Machine-learning estimates for real and hypothetical materials (not simulated directly)

With ML-r2SCAN+rVV10 with HSE06 band edges, we obtain for the tetragonal PbTiO3(100)/tetragonal Ga2AsP(100) [zincblende (110)] heterojunction a VBO (PbTiO3 relative to Ga2AsP) of -1.51 eV. Calculations on the point defect C_O in orthorhombic Bi2 O10 Pb1 V2 in Pmm2, orthorhombic with ML-r2SCAN with HSE06 band edges (remark: further charges may be stable) yield an E(0/-) - E_VBM of 2.08 eV. With ML-r2SCAN meta-GGA, we obtain for Mg6B12Ir2PtRh12 in Fm-3m a ΔEf of -0.55 eV atom⁻¹. With ML-r2SCAN meta-GGA, we obtain for trigonal La1 O6 Sb1 Si1 in P312, trigonal (remark: without LO-TO splitting) a top zone-centre optical mode of 759 1/cm. With ML-HSE06 hybrid DFT, we obtain for Tm on Pb's site in PbTe in Fm-3m (remark: further charges may be stable; 4f levels left out) an E(+/0) - E_VBM of 1.13 eV. Calculations on a neutral As vacancy in Zr2Be3As3 in P-6m2 (As-rich) with ML-r2SCAN meta-GGA yield a formation enthalpy of 3.04 eV. With ML-r2SCAN with HSE06's shift, we obtain for a-Si0.95Mg0.05O0.37N1.053 (remark: a learned potential made the glass; this method failed a lab check) an estimated optical band gap (Tauc) of 4.82 eV. Calculations on Si vacancy in MgSiAs2 in I-42d (in the growth that favours it most) with ML-r2SCAN with HSE06 band edges (remark: further charges may be stable) yield a formation energy with the Fermi level at midgap of 2.33 eV. With ML-r2SCAN+rVV10, we obtain for an orthorhombic DyCl3(001)/TaN(10-11) [P-6m2] stack, coincidence cell 2 (remark: this method failed a lab check) an ideal work of separation (W_sep) of 1.32 J/m2. With ML-r2SCAN meta-GGA, we obtain for the (101) surface of SrCaO2 in P4/mmm an ionisation energy of 3.75 eV. With ML-r2SCAN meta-GGA, we obtain for tetragonal B1 Nb4 Si12 Y2 in I4/mmm, tetragonal a ΔEf of -0.52 eV atom⁻¹. With ML-r2SCAN meta-GGA, we obtain for a VIr contact on CdSe(0001) an interface energy per unit area of 1.16 J/m2. With ML-PBE0, we obtain for orthorhombic Mg1 O4 Sc2 in Cmce, orthorhombic an εs of 17.8. Calculations on amorphous Sn81Al19 oxide with ML-r2SCAN meta-GGA (remark: a learned potential made the glass) yield a static dielectric constant of 13.8. With ML-r2SCAN meta-GGA, we obtain for amorphous 57.7SnO2–30.9ZnO–8.2SiO2–3.1Al2O3 (mol%) (remark: a learned potential made the glass) a static dielectric constant of 13.4. Calculations on cubic Al1 Ga7 Sb8 in F-43m, cubic with ML-vdW-DF-cx yield an estimated Eg of 0.21 eV.